Machine-learning estimates, not calculations

With estimated hybrid DFT (HSE06), we obtain for a Cu–Sc defect pair (Cu_i–Sc_Si) in alpha-quartz silica (P3_221, #154) a pairing energy (> 0 is attractive) for (Sc_Si-Cu_i)^2- formed from Sc_Si^- + Cu_i^- of -0.11 eV.
Calculations on a vacancy–Ge defect pair (Va_S–Ge_Zn) in zinc blende ZnS with surrogate hybrid DFT (HSE06) yield a pairing energy (> 0 is attractive) for (Ge_Zn-Va_S)^0 formed from Ge_Zn^0 + Va_S^0 of 1.23 eV.
With ML-estimated hybrid DFT (HSE06), we obtain for a Sr–As defect pair (Sr_Zr–As_O) in zircon-type ZrSiO4 a pairing energy (> 0 is attractive) for Fermi energy at the valence band edge of 1.54 eV.
With ML-predicted hybrid DFT (HSE06), we obtain for a Sc–Ni defect pair (Sc_Si–Ni_Hf) in hafnium silicate (I4_1/amd, #141) a pairing energy (> 0 is attractive) for (Ni_Hf-Sc_Si)^3- formed from Ni_Hf^2- + Sc_Si^- of -0.29 eV.